Machine-learning estimates, not calculations

ML-r²SCAN+rVV10 gives rhombohedral BaTiO3(11-20)/L-Mg2NF(101) a work of separation of 1.1 J/m².
ML-r²SCAN+rVV10 gives L12 VRh3(111)/fcc Cu(111) a work of separation of 3.9 J/m².
ML-r²SCAN+rVV10 predicts that Y-terminated YB2(0001) (aluminium diboride structure) covered by Ag(111) (remark: this method has passed no lab check, and failed one on pairs that react) has a work of separation of 2.3 J/m².
ML-r²SCAN+rVV10 gives rhombohedral KLaTe2(0001)/cubic Rb2Se(111) a work of separation of 0.4 J/m².
ML-r²SCAN+rVV10 gives P63/mmc Co(10-10) on P21/c Co2Al9(101) a work of separation of 3.8 J/m².
ML-r²SCAN+rVV10 predicts that tetragonal Zr2Ni(110)/hexagonal Tm(0001) has a work of separation of 3 J/m².
ML-r²SCAN+rVV10 gives orthorhombic Ir3Si4(100)/tetragonal Bi2OS2(001) (remark: this method failed a lab check: work of separation) a work of separation of 1.1 J/m².
ML-r²SCAN+rVV10 predicts that rhombohedral Bi4Se3(0001)/orthorhombic Cu2SnTe3(101) has a work of separation of 0.5 J/m².
ML-r²SCAN+rVV10 predicts that fluorite-type PtIn2(110)/β-MoTe2(001) has a work of separation of 0.8 J/m².
ML-r²SCAN+rVV10 predicts that A15 Nb3Au(100)/hexagonal Tc(10-11) has a work of separation of 5 J/m².
ML-r²SCAN+rVV10 gives NaCl-type TbTe(100)/tetragonal WSi2(001) a work of separation of 1.6 J/m².
ML-r²SCAN+rVV10 gives Fm-3m Al(111) on P6222 NbSi2(10-10) a work of separation of 2.7 J/m².
ML-r²SCAN+rVV10 predicts that tetragonal Ni3P(101)/orthorhombic RuGa2(010) (remark: this method failed a lab check: work of separation) has a work of separation of 3.3 J/m².
ML-r²SCAN+rVV10 predicts that Si-terminated Ti3SiC2(0001) (312 MAX structure) covered by TiN(001) (remark: this method has passed no lab check, and failed one on pairs that react) has a work of separation of 1.8 J/m².
ML-r²SCAN+rVV10 predicts that Pm-3m BaSnO3(100) on Fm-3m PrN(100) has a work of separation of 1.7 J/m².
ML-r²SCAN+rVV10 gives L12 VRh3(110)/cubic TaN(100) a work of separation of 3.5 J/m².
ML-r²SCAN+rVV10 predicts that β-In2S3(001)/cubic CsPbF3(100) has a work of separation of 0.6 J/m².
ML-r²SCAN+rVV10 gives Pm-3m PrMg(111) on Cmcm YGe(111) a work of separation of 1.8 J/m².
ML-r²SCAN+rVV10 predicts that Ibam SiSe2(110) on I-42d ZnGeAs2(100) has a work of separation of 0.2 J/m².
ML-r²SCAN+rVV10 predicts that hexagonal NiSb(10-11)/orthorhombic YGe(010) has a work of separation of 2.6 J/m².
ML-r²SCAN+rVV10 predicts that tetragonal SrGa4(101)/hexagonal Ni3N(10-11) has a work of separation of 3.9 J/m².
ML-r²SCAN+rVV10 predicts that Im-3m Mo(100) on R-3m PtCoO2(0001) has a work of separation of 6.3 J/m².
ML-r²SCAN+rVV10 predicts that chalcopyrite AgGaTe2(110)/rhombohedral RbHoS2(10-14) has a work of separation of 0.4 J/m².
ML-r²SCAN+rVV10 predicts that orthorhombic Nb3B4(101)/cubic CdTe(110) (remark: this method failed a lab check: work of separation) has a work of separation of 1.6 J/m².
ML-r²SCAN+rVV10 predicts that orthorhombic Pd3Te2(021)/hexagonal La(0001) has a work of separation of 3 J/m².
ML-r²SCAN+rVV10 gives monoclinic YNbO4(22-1)/rhombohedral BiI3(0001) a work of separation of 0.3 J/m².
ML-r²SCAN+rVV10 predicts that orthorhombic Ti6Ge5(010)/orthorhombic Rb2Se3(010) (remark: this method failed a lab check: work of separation) has a work of separation of 1.4 J/m².
ML-r²SCAN+rVV10 gives anti-ThCr2Si2-type Gd2BiO2(001)/cubic Fe3O4(110) a work of separation of 2.9 J/m².
ML-r²SCAN+rVV10 predicts that tetragonal CuAu(001)/bcc Na(110) has a work of separation of 1.6 J/m².
ML-r²SCAN+rVV10 predicts that P63/mmc Ta2AlC(0001) on I-4 InPS4(100) (remark: this method failed a lab check: work of separation) has a work of separation of 2.6 J/m².
ML-r²SCAN+rVV10 gives R-3m NaInS2(10-14) on R-3m NaInSe2(01-12) a work of separation of 0.3 J/m².
ML-r²SCAN+rVV10 gives rock-salt InTe(111)/hexagonal Ti2AlC(0001) a work of separation of 2.7 J/m².